BiMo2O7 (P2_1/m), (100) slab
functional: ML-r²SCAN+rVV10
surface formation energy: 0.50 J/m²